These calculated values have been blurred a little, so none is exact.

This section concerns the P-decorated Σ11(113) boundary in Rh (interstitial position 2), whose segregation energy per defect in approximate r2SCAN is about -1.41 eV.
Q: What is the approximate HSE06 metastable (2+/3+) triple donor level above the valence band for a Sc–S defect pair (Sc_Hf–S_O) in monoclinic hafnium(IV) oxide (P21/c) (remark: a level of S_O–Sc_Hf may be missing)? A: about 1.86 eV.
[approximate r2SCAN+rVV10 with HSE06 band edges] The valence-band offset (In2Se3-tet minus PbO) for a bilayer with PbO on top of In2Se3-tet (remark: this method failed a lab check: barrier for holes) is 0.0 eV.
Result for In0.3125Al0.6875N/In0.125Al0.875N on GaN(0001), approximate HSE06 + SOC level, conduction-band offset (In0.125Al0.875N minus In0.3125Al0.6875N): 0.92 eV.
At the approximate r2SCAN level, the barrier to long-range migration in three dimensions for P_i diffusion in garnet Y3Al5O12 (5+ charge state) is 3.39 eV.
For the junction between the In0.5Ga0.5P layer and the underlying (001)-oriented GaAs, we find the approximate r2SCAN conduction-band offset (In0.5Ga0.5P minus GaAs) to be about 0.1 eV.
When diffusion of the O_N-Vac_N complex in rock-salt zirconium(III) nitride is treated with approximate r2SCAN, the energy of the highest saddle point for an impurity jump is 2.3 eV.
The value we adopt for the approximate r2SCAN Ea for diffusion of diffusion of the Nb_Ir-Vac_Ir complex in Ir (iridium) is 4.09 eV.
The approximate HSE06 functional places the complex binding energy (> 0 is attractive) for neutral pair from neutral constituents for a Si–Ca defect pair (Si_Al–Ca_Al) in AlN (aluminium nitride) at 4.9 eV.
System: MgB7(011) [Imma] on a TaRuSb(110) [F-43m] substrate; functional: approximate r2SCAN+rVV10 with HSE06 band edges; conduction-band offset (MgB7 minus TaRuSb): about 0.7 eV.
The approximate HSE06 (Ansatz, on a learned potential's structure, coarse mesh) number for the segregation energy per defect of a Σ13(134) grain boundary in W with H in hole 2 is about -1.24 eV.
Question: For a vacancy–Sn defect pair (Vac_Ga–Sn_In) in InGaZnO4 (indium gallium zinc oxide) (P2/m, an ordered alloy) (remark: the host may rearrange around Sn_In–v_Ga(+1)), what is the metastable donor ionization energy (0/+) in approximate HSE06? Answer: about 1.21 eV.
Approximate r2SCAN (VASP, relaxed) bulk-to-site segregation energy for Se_Ge at the a-Ti0.50(Si,Ge)0.50/Si0.5Ge0.5 contact (plane 5, site 3, 1 Ge + 3 Si neighbours, sample 4): about -0.34 eV.
Approximate HSE06 predicts the complex binding energy (> 0 is attractive) for neutral pair from neutral constituents for a vacancy–O defect pair (Vac_B–O_N) in c-boron nitride to be about 5.50 eV.
Method: approximate r2SCAN+rVV10; property: ideal work of separation (W_sep); structure: Zn(0001) bonded to N-terminated δ-MoN-structured MoN(11−20); value: about 1.12 J m⁻².
